Approximate values: calculated results with some random noise added.

Note that the approximate r²SCAN (VASP, relaxed) E_seg (bulk → site) for Si-site Se at the junction of amorphous Ti₀.₅₀Si₀.₅₀ with Si (sample no. 2, layer 1, site no. 1, local environment: 3 Ti, 3 Si) is about -2.4 eV.
If approximate r²SCAN (VASP, relaxed) is used for Si-site Ga at the junction of amorphous Ti₀.₅₀Si₀.₅₀ with Si (sample no. 3, layer 1, site no. 4, local environment: 4 Ti, 4 Si), the resulting E_seg (bulk → site) is -0.89 eV.
Within the approximate r²SCAN (Ansatz, on VASP's structure) approximation, the E_seg (bulk → site) for the Se-doped a-Co₀.₅₀Si₀.₅₀/Si contact (sample 2, dopant on Si site 1 in plane 2, with 4 Si neighbors) takes the value -1.58 eV.
For the E_seg (bulk → site) for P for Si in the film (site 12, with 4 Ti and 4 Si as neighbours) at a contact of amorphous Ti0.33Si0.67 on Si, sample 1, the approximate r²SCAN (VASP, relaxed, k points: 4) value is -0.8 eV.
Method: approximate r²SCAN (Ansatz, on VASP's structure); property: E_seg (bulk → site); structure: the P-doped a-Co₀.₅₀Si₀.₅₀/Si contact (sample 2, dopant on Si site 3 in plane 3, with 4 Si neighbors); value: -0.69 eV.
Approximate r²SCAN (Ansatz, unrelaxed, k points: 2, spin orbit: False) E_seg (bulk → site) for the In-on-Si substitution with 3 Ti, 2 Ge and 1 Si neighbours at the a-Ti₀.₆₂(Si,Ge)0.38-on-Si₀.₅Ge₀.₅ contact (layer 1, site 1, sample 3): about -0.59 eV.
Using approximate r²SCAN (VASP, unrelaxed, k points: 4), we find that the E_seg (bulk → site) for As for Si in the film (site 13, with 6 Ti and 2 Si as neighbours) at a contact of amorphous Ti0.50Si0.50 on Si, sample 6 is -0.66 eV.
What does approximate r²SCAN (VASP, relaxed) give for the E_seg (bulk → site) of Ga for Si in plane 2 (site 1, with 4 Si as neighbours) at a contact of amorphous Ti0.33Si0.67 on Si, sample 1? -0.57 eV.
The approximate r²SCAN (VASP, relaxed) prediction for the E_seg (bulk → site) of the B-for-Si substitution in layer 4 of a-Ti₀.₅₀(Si,Ge)0.50/Si₀.₅Ge₀.₅ interface sample 13 (site 2, NN: 2 Ge + 2 Si) is 0.09 eV.
